Learned estimates of DFT results (not simulated directly)

According to ML-r2SCAN, orthorhombic Mo3VNb4Rb3O23 (Cmmm, No. 65) (temperature: 300) has a Tr(κL)/3 of the isotopically pure material at room temperature (BTE, r2SCAN functional) of 1.93 W m-1 K-1. At the ML-r2SCAN level, triclinic Y2La2TeSeS4 (P-1, No. 2) (temperature: 300) shows a Tr(κL)/3 of the isotopically pure material at room temperature (BTE, r2SCAN functional) of 2.39 W m-1 K-1. At the ML-r2SCAN level, CoMnScSbO6 (Pc) (temperature: 300) shows a Tr(κL)/3 of the isotopically pure material at room temperature (BTE, r2SCAN functional) of 4.2 W m-1 K-1. According to ML-r2SCAN, cubic ordered Ba0.25Ca0.75O (Pm-3m, No. 221) (at a temperature of 300 K) has a lattice thermal conductivity κl in the absence of isotopic disorder of 3.4 W m-1 K-1. At the ML-r2SCAN+rVV10 level, trigonal Sc2S3 (P-3m1, No. 164) (temperature: 300) shows a Tr(κL)/3 of the isotopically pure material at room temperature (BTE, r2SCAN functional) of 8.1 W m-1 K-1. According to ML-r2SCAN, tetragonal Ho2VO8P (I-4m2, No. 119) (temperature: 300) has a Tr(κL)/3 of the isotopically pure material at room temperature (BTE, r2SCAN functional) of 8.6 W m-1 K-1. At the ML-r2SCAN level, monoclinic GaLi3B4O9 (P21/m, No. 11) (at a temperature of 300 K) shows a lattice thermal conductivity κl in the absence of isotopic disorder of 6.4 W m-1 K-1. At the ML-r2SCAN+rVV10 level, CsAg2PSe4 (P21) (at 300 K) shows a lattice thermal conductivity κl in the absence of isotopic disorder of 0.318 W m-1 K-1. According to ML-r2SCAN, monoclinic PuBiNa2Se4 (P2/m, No. 10) (at a temperature of 300 K) has a lattice thermal conductivity κl in the absence of isotopic disorder of 1.69 W m-1 K-1. At the ML-r2SCAN level, tetragonal MgCaB12 (P4/mmm, No. 123) (at a temperature of 300 K) shows a lattice thermal conductivity κl in the absence of isotopic disorder of 16.8 W m-1 K-1. At the ML-r2SCAN level, M'-type TaGdO4 (at a temperature of 300 K) shows a lattice thermal conductivity κl in the absence of isotopic disorder of 7.3 W m-1 K-1. According to ML-r2SCAN+rVV10, orthorhombic AlAuP2S6 (P212121, No. 19) (at a temperature of 300 K) has a lattice thermal conductivity κl in the absence of isotopic disorder of 1.02 W m-1 K-1.